These calculated values have been blurred a little, so none is exact.

Our approximate hybrid DFT (HSE06) estimate of the binding energy of the complex (> 0 is attractive) for neutral defects for the H–vacancy complex (H$_\text{i}$–V$_\text{B}$) in hexagonal BN (remark: v_B can rearrange into a lower defect) is about 5.7 eV.
With exchange and correlation described by approximate hybrid DFT (HSE06), the metastable (+/0) level's depth below the conduction band minimum for O-site F (F$_\text{O}$) in cubic Y$_2$O$_3$ (Ia$\bar{3}$, cubic) is about 0.88 eV.
Applied to vacancy-mediated Sc diffusion on the Zn sublattice in ZnO (-1 charge state), approximate hybrid DFT (HSE06) gives the migration energy for two-dimensional diffusion in the (0 0 1) plane as about 1.3 eV.
Evaluating the (+/0) level relative to the valence band maximum for Sc on Hf's site next to a vacancy of O in monoclinic HfO2 (P21/c) with approximate hybrid DFT (HSE06) gives about 3.79 eV.
With the approximate r2SCAN+rVV10 with HSE06 band edges functional, the VBO (C − ZrO$_2$) for Fd-3m C(100) on P42/nmc ZrO2(001) works out to 3.76 eV.
Our approximate DFT (r2SCAN) estimate of the change in the band offsets of In$_{0.5}$Al$_{0.5}$As relative to InP for gallium substituted for aluminum or indium at the interface between In$_{0.5}$Al$_{0.5}$As and the InP(001) substrate (1.43×10¹⁴ per cm²) is about 0.00 eV.
With the approximate hybrid DFT (HSE06) functional, the binding energy of the complex (> 0 is attractive) for Ge$_\text{Si}^{0}$ + Te$_\text{Si}^{2+}$ ⇌ (Ge$_\text{Si}$-Te$_\text{Si}$)$^{2+}$ for the Te–Ge complex (Te$_\text{Si}$–Ge$_\text{Si}$) in Si works out to -0.2 eV.
For the Schottky barrier height for holes for MgO(100) (Fm$\bar{3}$m) with a Mn$_2$Au(001) (I4/mmm) overlayer (remark: this method failed a lab check: a barrier's change between two metals on one substrate), the approximate r2SCAN+rVV10 with HSE06 band edges value is 2.99 eV.
For reference, the approximate hybrid DFT (HSE06) metastable (2−/3−) level relative to the valence band maximum for the vacancy–C complex (V$_\text{Ga}$–C$_\text{N}$) in GaN (remark: C_N–v_Ga can rearrange into a lower defect) is about 2.3 eV.
Note that the approximate hybrid DFT (HSE06) (−/2−) level relative to the valence band maximum for the N–In complex (N$_\text{O}$–In$_\text{Sn}$) in tetragonal rutile SnO$_2$ (remark: at or just beyond a band edge in HSE06) is 2.74 eV.
For MgB$_2$(10$\bar{1}$0) (P6/mmm)/Y$_2$SiO$_5$(20$\bar{1}$) (C2/c) (remark: this method failed a lab check: work of separation), we find the approximate r2SCAN+rVV10 work of separation per unit area to be 1.3 J m⁻².
If you need the (+/0) level relative to the valence band maximum for the S–S complex (S$_\text{C}$–S$_\text{C}$) in diamond (C), approximate DFT (r2SCAN) gives 2.63 eV.
The value we adopt for the approximate hybrid DFT (HSE06) metastable (0/−) level relative to the valence band maximum of In on Ga's site next to interstitial H in zinc-blende GaAs (F-43m) is 0.77 eV.
The VBO (In$_{0.4375}$Al$_{0.5625}$As − In$_{0.6875}$Al$_{0.3125}$P) that approximate HSE06 + spin-orbit coupling assigns to the In$_x$Al$_{1-x}$As (x = 0.4375)/In$_x$Al$_{1-x}$P (x = 0.6875) heterojunction on a (110) InP substrate is 0.34 eV.
Approximate hybrid DFT (HSE06) highest transition state energy for dopant hopping for vacancy-mediated N diffusion on the O sublattice in TiO$_2$ (P4$_2$/mnm, tetragonal, rutile, +1 charge state) (remark: The test that the top is a first-order saddle didn't settle): 1.3 eV.
In approximate DFT (r2SCAN), the (0/−) level relative to the valence band maximum associated with a vacancy of Si next to interstitial Li in alpha-quartz SiO2 (P3221) (remark: the host may rearrange around v_Si–Li_i(0); the host may rearrange around v_Si–Li_i(-1)) is 1.45 eV.
Approximate HSE06 (VASP, unrelaxed) predicts the change in n-type Schottky barrier height for Sb for Ge in plane 4 (site 3, with 1 Ge and 3 Si as neighbours) at a contact of amorphous Ti0.50(Si,Ge)0.50 on Si0.5Ge0.5, sample 6 to be about -0.8 eV.
